Formula & Symmetry & Functional & Elastic modulus c$_{13}$ [GPa] \\
\hline
Zn$_{2}$Ir$_{5}$Mn & I4/mmm & ML-DFT (r2SCAN) & 208 \\
Nd$_{4}$FeOSe$_{6}$ & P6$_{3}$mc, no. 186 & ML-r2SCAN and HSE06 & 50 \\
Ag$_{5}$Rh$_{6}$Hf & Cmmm & ML-DFT (r2SCAN) & 149 \\
DyAgO2 & P-3m1 & ML-DFT (r2SCAN) & 78 \\
Y8Se2S7 & R-3m & ML-r2SCAN+rVV10 & 70 \\
Pt$_{5}$Pd$_{5}$Np$_{2}$Se$_{4}$ & P4 & ML-r2SCAN+rVV10 & 112 \\
HgMgP$_{2}$O$_{7}$ & P-1 & ML-DFT (r2SCAN) & 65 \\
Al$_{26}$Ti$_{13}$Li & Pmmm & ML-DFT (r2SCAN) & 56 \\
Ti$_{3}$CoO$_{7}$ & P-1 & ML-DFT (r2SCAN) & 131 \\
Co5TaN4 & C2/m & ML-DFT (r2SCAN) & 134 \\
PtLa$_{2}$Si$_{3}$ & Pmm2 & ML-DFT (r2SCAN) & 62 \\
Y2TmAl3Sn2Pd & P-62m & ML-DFT (r2SCAN) & 57 \\
Bi$_{15}$Sn$_{5}$Hf$_{15}$As$_{3}$ & Cm & ML-DFT (r2SCAN) & 47 \\
SnAl$_{2}$CdAs$_{4}$ & I-42m & ML-r2SCAN+rVV10 & 52 \\
Fe$_{2}$VP & I4/mmm & ML-DFT (r2SCAN) & 148 \\
Ta$_{6}$CaO$_{16}$ & Pm & ML-r2SCAN and HSE06 & 124 \\
AlKC$_{8}$O$_{8}$ & P4/mcc & ML-DFT (r2SCAN) & 16 \\
Zr6Ti4C5N5 & C2/m & ML-DFT (r2SCAN) & 134 \\
SnAl$_{4}$La$_{2}$AsN$_{2}$ & P4/mmm & ML-DFT (r2SCAN) & 53 \\
Ta$_{3}$YO$_{9}$ & P2$_{1}$/m & ML-DFT (r2SCAN) & 95 \\
Au$_{3}$Ag$_{3}$Sr$_{4}$Ba$_{4}$ & P4/mcc & ML-DFT (r2SCAN) & 18 \\
Pd$_{9}$AuNb$_{2}$ & P4/mmm & ML-DFT (r2SCAN) & 154 \\
Ni31Si12 & P321 & ML-DFT (r2SCAN) & 160 \\
GaRuNiTa & Pmmm & ML-DFT (r2SCAN) & 191 \\